A fitted model's guesses for known or invented materials:

At the ML-r2SCAN meta-GGA level, the Y5ZnIn4(110) surface (P4/mmm, #123) shows an E_ads(N) from r2SCAN of -1.75 eV.
At the ML model of the study of adsorption in HSE06 (starting from r2SCAN's structures) level, the Fe3Zn(110) surface (Fm-3m, #225) shows an energy of oxygen adsorption with the Heyd–Scuseria–Ernzerhof (HSE06) functional of -0.86 eV.
According to ML-BEEF-vdW, on RPBE's structures, the PrAl3C3(10-10) surface (P-6m2, #187) has a BEEF-vdW fluorine adsorption energy E_ads of -1.92 eV.
At the ML model of the study of adsorption in HSE06+D4 (starting from r2SCAN+rVV10's structures) level, the K6Al6Zn6PbSe19(10-10) surface (P6_3mc, #186) shows a HSE06+D4 adsorption energy of sulfur of -0.35 eV.
According to ML-r2SCAN meta-GGA, the V2CSb(0001) surface (P6_3/mmc, #194) has an E_ads(H) from r2SCAN of -0.94 eV.
At the ML-RPBE level, the CoTaTe3(20-1) surface (P2_1/m, #11) shows an energy of hydrogen adsorption with the revised Perdew–Burke–Ernzerhof (RPBE) functional of 0.56 eV.
According to ML-RPBE, the MgTiO3(11-20) surface (R-3c, #167) has an E_ads of OH (RPBE) of 1.27 eV.
At the ML-RPBE level, the Mg2VSb3(001) surface (P-4m2, #115) shows an energy of nitrogen adsorption with the revised Perdew–Burke–Ernzerhof (RPBE) functional of 0.49 eV.